Properties predicted by machine learning for known or invented materials (not simulated directly)

| crystal | space group | method | remark | highest zone-center phonon [cm⁻¹] |
|---|---|---|---|---|
| tetragonal As7Ga4In7P4 | I-4, no. 82 | ML-r2SCAN+rVV10 | without LO-TO splitting | 336 |
| monoclinic C7H5CuN4S | P2_1/c, no. 14 | ML-DFT-r2SCAN | without LO-TO splitting | 3123 |
| monoclinic Ag(CrH4ON2)Cl·H2O | C2, no. 5 | ML-r2SCAN+rVV10 | without LO-TO splitting | 3597 |
| orthorhombic CdCsScTe3 | Cmcm, no. 63 | ML-r2SCAN+rVV10 | without LO-TO splitting | 215 |
| Ba24MnSi7O40 | I-4m2 | ML-DFT-r2SCAN | without LO-TO splitting | 915 |
| monoclinic Ca5MnTe6 | C2/m, no. 12 | ML-r2SCAN+rVV10 | without LO-TO splitting | 208 |
| monoclinic CrN3Pr | C2/c, no. 15 | ML-DFT-r2SCAN | without LO-TO splitting | 1028 |
| orthorhombic GaTe3Y | Ama2, no. 40 | ML-DFT-r2SCAN | without LO-TO splitting | 221 |